Estimates, from a fitted model

ML-estimated fundamental gap [eV]
C₄CaCo₄N₇, 1.6
Rb₃P, 0.9
Cs₂Tl₀.₃Rb₀.₇YI₆, 3.4
BaTa₂P₂O₁₁, 4.0
Cl₇Cu₃, 2.0
Ca₂.₇₆Mg₀.₂₄Cu₂I₂O₄, 2.1
Hg3SbS4F, 2.3
Cs₂KBi₀.₉₂In₀.₀₈Cl₆, 3.3
B₀.₉₅In₀.₀₅Se, 2.6
Na6PS5I, 3.2
CsNb3W2S12, 0.74
Na₂SI₄O₁₄, 4.1
Cs₃BiSbCl₉, 2.8
CrFe₀.₉AsOs₀.₁, 0.09
MnC5ON6H5I, 3.1
Rb₃LuP₂O₈, 7.2
Ni₂TaInS₄.₈Se₁.₂, 0.9
Rb₂AgBiBr₁.₁₈I₄.₈₂, 2.0
ZrBiSe₃, 0.56
Hg3PS4Cl, 2.6
Gd₃B(SeO)₃, 2.0
P₃ClO₄, 5.0
CsHf₀.₆W₁.₄S₆, 1.7
Ba₂PbO₂, 1.0
Rb₂Li₂TeO₅ (P4₂/mnm), 4.1
CuSbSe₀.₈₅PbS₂.₁₅ (Pmn2₁), 1.2
RbNdSe0.08S1.92, 3.5
Cs₂KCaFe₂As₃, 0.63
Br₇Co₂Rb₃, 3.2
Sn₀.₀₇Ge₀.₉₃Se, 1.1
Lu₀.₆₉Tm₀.₃₁TaO₄, 4.9
BrGeH₃, 5.4